According to ML-r2SCAN, the (110) face of Al₂IrO₅ in Cmcm has a surface energy of 1.25 J/m2.
According to ML-r2SCAN, the (123̄8) face of Li₃ScIn₄ in R3̄m has a surface energy of 0.78 J/m2.
According to ML-r2SCAN, the (132) surface of BaW3O5 in Cmcm has a surface energy of 1.27 J/m2.
According to ML-r2SCAN, the (012) face of AlRhZrO₅ in P1̄ has a surface energy of 1.48 J/m2.
According to ML-r2SCAN, the (201) surface of Ni2V3N5 in C2/m has a surface energy of 1.18 J/m2.
According to ML-r2SCAN+U+rVV10, the (120) face of BaLaNiRuO₆ in I4̄ has a surface energy of 1.50 J/m2.
According to ML-r2SCAN, the (321) face of Ti₆ZnAs in Pm3̄ has a surface energy of 1.91 J/m2.
At the ML-r2SCAN+D4 level, the (100) face of Hf₅Ac₈ in Cm shows a surface energy of 0.75 J/m2.